Estimated by a model fitted to DFT

Task: estimate the ML-estimated DFT-HSE06 result for Ag on the Hf site adjacent to Sr on the Hf site in monoclinic hafnia (remark: shallow levels aren't counted).
Answer: charge-state transition level (-4/-5) referenced to the VBM 2.7 eV